Surrogate-model predictions

| Compound | Method | Remark | Work per unit area to separate the interface into two free surfaces [J/m2] |
|---|---|---|---|
| P63/mmc Zr(0001) on R-3m YOF(0001) | estimated r²SCAN+rVV10 | this method failed a lab check: work of separation | 0.78 |
| cubic FeSi(100) covered by cubic HfPdSn(100) | estimated r²SCAN+rVV10 | - | 2.94 |
| cubic CsBr(110) covered by orthorhombic Sc2S3(001) | estimated r²SCAN+rVV10 | - | 0.56 |
| orthorhombic Y3TaO7(110) covered by rhombohedral Al6Ge5(11-20) | estimated r²SCAN+rVV10 | - | 1.59 |
| face-centered cubic Pt(100) covered by orthorhombic ScGe2(001) | estimated r²SCAN+rVV10 | - | 4.41 |
| Fm-3m HoS(100) on Pnma SrSnO3(001) | estimated r²SCAN+rVV10 | this method failed a lab check: work of separation | 2.09 |
| C2 Ni5Ge3(100) on I4/mmm In(101) | estimated r²SCAN+rVV10 | - | 2.4 |
| Fm-3m NiSi2(111) on I41/amd Mo2N(101) | estimated r²SCAN+rVV10 | - | 3.92 |
| tetragonal Co2B(101) covered by α-Ta(100) | estimated r²SCAN+rVV10 | - | 5.18 |
| CuAu-type NbIr(101) covered by tetragonal NbTe4(110) | estimated r²SCAN+rVV10 | - | 2.18 |
| P42/n Hf3Ge(100) on P63/mmc Mg(10-10) | estimated r²SCAN+rVV10 | - | 2.23 |
| Pnma Ni3B(011) on P6/mmm ThNi2(10-11) | estimated r²SCAN+rVV10 | - | 3.91 |